About these data: all values are estimated by a machine-learned model of the named method and are neither calculated nor measured. Some random noise has been added.

If you need the binding energy (energy released when two neutral defects form a neutral pair) for As occupying one O site and F on the O sublattice in adjacent positions in the Y2O3 lattice, surrogate HSE06 gives 3.42 eV.
In surrogate HSE06, the association energy (energy released on pairing, with all species neutral) associated with the Co interstitial directly beside the Sc-on-Hf substitution in HfZrO4 (Pc) is 4.93 eV.
Using surrogate HSE06, we find that the complex binding energy (sum of the two neutral formation energies minus that of the neutral pair) for Ta on the In sublattice directly beside one P atom in place of a host O atom in In2O3 is about 0.9 eV.
Within surrogate HSE06, the defect-pair binding energy (all species neutral, positive for attraction) for a defect pair in HfO2 (Pca21) with an extra Cr atom between lattice sites next to substitutional Te on the O site comes to 0.8 eV.
The predicted binding energy (cost of moving the two defects far apart, all species neutral) for a defect pair in rhombohedral LaAlO3 with Ti occupying one Al site next to the Au interstitial, using surrogate HSE06, is about 3.35 eV.
